In place of calculations or measurements, all entries below give a machine-learned model's estimate of what the named method would yield. Some random noise has been added.

For the complex binding energy (sum of the two neutral formation energies minus that of the neutral pair) for an extra vanadium atom between lattice sites in the first coordination shell of the Li-on-B substitution in BN (P63/mmc), the ML-HSE06 value is 6.4 eV.
With ML-r2SCAN, the interfacial segregation energy for an interface between YAu and Si(110) containing the Nb_i defect (remark: an idealized interface) is -1.77 eV.
Evaluating the binding energy (separated minus paired, all defects neutral) for a complex of Sn substituting for Ge and Cr at a site normally held by Ge at nearest-neighbour separation in SiGe, ordered as zinc blende (the real alloy is random) with ML-HSE06 gives 0.2 eV.
The short answer is that the ML-r2SCAN dopant segregation energy for the vanadium interstitial at the Ge(111) face beneath a layer of CoSi (remark: an idealized interface) is about -2.28 eV.
Note that the ML-r2SCAN relaxed separation energy per unit area for rhombohedral perovskite-type LaAlO3(10-10) covered first with 1.4e15 atoms/cm² of S and then with Ru(0001) (remark: not checked against measurements) is about 0.2 J/m2.
If you need the dopant segregation energy for Ge occupying one Si site at the plane of contact between amorphous Ta0.7Ga0.3O2.2 and Si(001) (remark: an idealized interface; a learned potential made the glass), ML-r2SCAN gives 0.2 eV.
